Approximate values from a learned model for real and hypothetical materials

orthorhombic B2 Ge2 O8 Sr1 (space group Pnma, no. 62), (110) surface plane, from the bulk band edges by ML-DFT-HSE06 → ionisation energy 8.5 eV